Neural-network predictions:

* B1 Ca1 O4 Sc1 (Pnma): ML-GW (G0W0 from r2SCAN) estimated direct band gap with SOC 7.3 eV
* F5 Li1 Th1 (P2_1/c): ML-r2SCAN estimated direct band gap with SOC 7.4 eV
* Li1 Sc1 Se5 Y2 (Cmc2_1): ML-HSE06 estimated direct band gap with SOC 1.7 eV
* O5 Pt1 Zn3 (Fdd2): ML-GW (G0W0 from r2SCAN) estimated direct band gap with SOC 2.7 eV
* Cu1 Ga2 Sb1 Se6 (R3): ML-HSE06 estimated direct band gap with SOC 0.7 eV
* F1 Fr1 O3 Pb1 S1 (P-1): ML-r2SCAN estimated direct band gap with SOC 3.7 eV
* Cs3 I1 Se1 (Pnma): ML-r2SCAN+rVV10 estimated direct band gap with SOC 2.3 eV
* Ca3 La4 O9 (R3): ML-GW (G0W0 from r2SCAN) estimated direct band gap with SOC 5.7 eV